Li8PdSe6 in P2/m (at T = 300 K) was studied in ML-DFT-r2SCAN, where its isochoric heat capacity per unit volume equals 2.0 MJ/(m³ K).
Within ML-r²SCAN shifted to the HSE06 gap, ordered Sr2NI0.8Cl0.2 in R-3m is found to have a Δn (long-wavelength limit) of 0.014.